A machine-learned model estimated all of the following values to approximate the stated functional; they are not calculations or measurements. Some random noise has been added.

What does ML-estimated r2SCAN give for the bulk-to-interface segregation energy of C occupying one Ge site at the Ge(001) face beneath a layer of Rh (remark: an idealized interface)? 0.2 eV.
If ML-estimated HSE06 is used for Pt on Ge's site next to Zr on Si's site in zinc-blende SiGe (F-43m, an ordered alloy), the resulting binding energy of the complex (energy released on pairing) for neutral pair from neutral constituents is 1.3 eV.
Turning to a pair made of substitutional Se on the O site and substitutional Pt on the Mg site (Se_O–Pt_Mg) in rock-salt magnesia, the ML-estimated HSE06 pairing energy for neutral defects (positive if bound) amounts to 1.2 eV.
Within the ML-estimated r2SCAN approximation, the work of separation (relaxed separated slabs minus the joined interface, per unit area, with the impurity on its preferred side) for rock salt-structured NbN(001) coated with Sn(100), with 0.50 ML of Al at the boundary (remark: not checked against measurements) takes the value about 0.83 J m⁻².
In the case of Au (fcc) on Si(111) with a single Li interstitial at the interface (remark: an idealized interface), the segregation energy from ML-estimated r2SCAN is about -1.4 eV.
Note that the ML-estimated r2SCAN bulk-to-interface transfer energy (dopant energy at the best interface site minus that in the semiconductor) for the Sb-on-Si substitution at the Sc2Pt/Si(110) interface (remark: an idealized interface) is -0.9 eV.
At the ML-estimated r²SCAN+rVV10 level, the work of separation after relaxation for wurtzite-structured GaN(10-10) covered first with 11.4 P atoms per square nanometre and then with Ta(110) (remark: this method failed its lab check) is 1.0 J m⁻².
For the Nb–Na complex (Nb_Hf–Na_i) in monoclinic HfO2, we find the ML-estimated HSE06 binding energy (positive if they attract) (between neutral defects) to be 0.7 eV.
Using ML-estimated r2SCAN, we find that the interface segregation energy (lowest-energy interface site minus semiconductor bulk site) for substitutional Te on the Si site at the boundary between Si(001) and a film of ScB2 (remark: an idealized interface) is -2.13 eV.
[ML-estimated HSE06] The binding energy (positive if they attract) (between neutral defects) for the W–Se complex (W<sub>Si</sub>–Se<sub>Si</sub>) in elemental silicon-I is about 1.8 eV.
The value we adopt for the ML-estimated r2SCAN relaxed adhesion energy (work per area to split the interface, minimized over which surface keeps the impurity) of Al-terminated 211 MAX-structured Ti2AlN(0001) covered first with 8.4e14 Mn atoms per square centimetre and then with TiAl(101) (remark: not checked against measurements) is 3.2 J m⁻².
The segregation energy per dopant atom for a single B atom replacing Ge at the interface of Ge(001) with an overlayer of Ti5Si3 (remark: an idealized interface), according to ML-estimated r2SCAN, is -0.8 eV.
Turning to interstitial C next to interstitial Co in BN (F-43m), the ML-estimated HSE06 pairing energy (isolated defects minus complex) for neutral pair from neutral constituents amounts to 5.3 eV.
With exchange and correlation described by ML-estimated r2SCAN, the segregation energy (minimum dopant energy over interface sites minus its energy within the semiconductor) for one Fe atom in an interstitial position at an interface site in the GdSi/SiGe(110) stack (remark: an idealized interface) is -3.0 eV.
ML-estimated r2SCAN | the Sn/Si(111) heterointerface hosting the Ta interstitial (remark: an idealized interface) | segregation energy (dopant energy at the best interface site minus that inside the semiconductor) | -1.7 eV
For an interface holding 0.55 ML of F between Rh(111) and ZrO2(-111) (baddeleyite type) (remark: not checked against measurements), the relaxed adhesion energy (work per area to split the interface, minimized over which surface keeps the impurity) expected from ML-estimated r2SCAN is 1.3 J m⁻².
If ML-estimated HSE06 is used for the defect in Ge made by adding Fe at an interstitial site to a vacancy whose nearest neighbours include two S, the resulting trapping energy (energy released when the neutral cluster binds one more neutral interstitial) is about 3.2 eV.
The entry for the sulfur-cadmium pair (S_i–Cd_W) in 2H-tungsten disulphide (#194) records the ML-estimated HSE06 binding energy (positive if they attract) (between neutral defects) as 1.2 eV.
